These calculated values have been blurred a little, so none is exact

Within approximate HSE06, a complex of a Ca atom occupying a Hf site and an O vacancy in monoclinic HfO2 (remark: the host may rearrange around Ca_Hf(0)) is found to have a binding energy (positive if they attract) (between neutral defects) of 6.87 eV.